Crystal & Symmetry & Theory & Electron effective mass m* [m0] \\
\hline
ZnAlAsS & Pmn21, orthorhombic & ML-r²SCAN+rVV10 & 0.27 \\